Estimated by a model fitted to DFT

{"formula": "ZrNi3(10-11) on top of Mo2C(010)", "xc": "surrogate r2SCAN+rVV10", "work of separation [J/m²]": 4.8}
{"formula": "Ag3AsS4(010) on top of CdF2(111)", "xc": "surrogate r2SCAN+rVV10", "work of separation [J/m²]": 0.5}
{"formula": "Al(110) on top of TbNiSb(110)", "xc": "surrogate r2SCAN+rVV10", "remark": "this method failed a lab check: work of separation", "work of separation [J/m²]": 1.8}
{"formula": "Cr(110)–V2C(111) (ζ-Fe2N type) interface", "xc": "surrogate r2SCAN+rVV10", "remark": "this method has passed no lab check, and failed one on pairs that react", "work of separation [J/m²]": 3.6}
{"formula": "SrHg(100) on top of ZrC(100)", "xc": "surrogate r2SCAN+rVV10", "work of separation [J/m²]": 1.4}
{"formula": "MgWO4(110) on top of LiAlSi(110)", "xc": "surrogate r2SCAN+rVV10", "work of separation [J/m²]": 0.8}
{"formula": "hexagonal Co(10-10) on top of Ir(100)", "xc": "surrogate r2SCAN+rVV10", "work of separation [J/m²]": 4.7}
{"formula": "Pt2Si3(0001) on top of Nb(111)", "xc": "surrogate r2SCAN+rVV10", "work of separation [J/m²]": 4.3}
{"formula": "Ti2C(111) on top of Ba2BiSbO6(10-11)", "xc": "surrogate r2SCAN+rVV10", "remark": "this method failed a lab check: work of separation", "work of separation [J/m²]": 4.2}
{"formula": "CoGe(001) on top of PdAs2(100)", "xc": "surrogate r2SCAN+rVV10", "work of separation [J/m²]": 2.5}
{"formula": "P63/mmc Cd(10-10) on Pm-3m ZrRu(100)", "xc": "surrogate r2SCAN+rVV10", "work of separation [J/m²]": 3.3}
{"formula": "Ag(111)–SrF2(111) (fluorite type) interface", "xc": "surrogate r2SCAN+rVV10", "remark": "this method failed a lab check: a work of adhesion's change between two substrates", "work of separation [J/m²]": 0.4}
{"formula": "Fd-3m YPt2(110) on F-43m AlP(110)", "xc": "surrogate r2SCAN+rVV10", "remark": "this method failed a lab check: work of separation", "work of separation [J/m²]": 2.3}
{"formula": "Pm-3m HoTl(110) on I-42d AgAlS2(101)", "xc": "surrogate r2SCAN+rVV10", "remark": "this method failed a lab check: work of separation", "work of separation [J/m²]": 1.7}
{"formula": "LiZnN(100) on top of Gd2Ti2O7(100)", "xc": "surrogate r2SCAN+rVV10", "work of separation [J/m²]": 1.7}
{"formula": "OsP2(101) on top of IrP3(100)", "xc": "surrogate r2SCAN+rVV10", "work of separation [J/m²]": 2.5}
{"formula": "P-3m1 Li2CeP2(0001) on P-6m2 GaSe(0001)", "xc": "surrogate r2SCAN+rVV10", "work of separation [J/m²]": 0.3}
{"formula": "KErS2(10-14) on top of CdSnP2(110)", "xc": "surrogate r2SCAN+rVV10", "work of separation [J/m²]": 0.6}
{"formula": "Sb(01-15) on top of BaMg2Bi2(0001)", "xc": "surrogate r2SCAN+rVV10", "remark": "this method failed a lab check: work of separation", "work of separation [J/m²]": 0.5}
{"formula": "MgAu(110) on top of HfSiO4(101)", "xc": "surrogate r2SCAN+rVV10", "remark": "this method failed a lab check: work of separation", "work of separation [J/m²]": 1.8}
{"formula": "Fe(100) on top of CuCrO2(01-12)", "xc": "surrogate r2SCAN+rVV10", "remark": "this method failed a lab check: work of separation", "work of separation [J/m²]": 1.7}
{"formula": "Sb2TeSe2(0001) on top of SnO2(101)", "xc": "surrogate r2SCAN+rVV10", "work of separation [J/m²]": 0.4}
{"formula": "LaRh(010) on top of hexagonal Co(0001)", "xc": "surrogate r2SCAN+rVV10", "work of separation [J/m²]": 2.5}
{"formula": "FeSn(0001) on top of HfS3(001)", "xc": "surrogate r2SCAN+rVV10", "remark": "this method failed a lab check: work of separation", "work of separation [J/m²]": 1.3}